Estimates from a network trained on simulations for possibly hypothetical materials (not first-principles results).

ML-r²SCAN+rVV10 run on InCa4AsBr2 in P2/m, no. 10 finished: density-of-states mass md* for holes = 1.8 m_e
ML-r2SCAN run on ZnAl2GeP4 in I-42m finished: polaronic binding energy of a hole = 13 meV
ML-r2SCAN run on Mn3F3Ga2 in P-62m, no. 189 finished: interband part of Im ε(ω) at a photon energy of 1.5 eV = 13
ML-r²SCAN+rVV10 run on GeY2Bi2S in P4/mmm, no. 123 finished: bulk modulus divided by modulus of rigidity = 1.9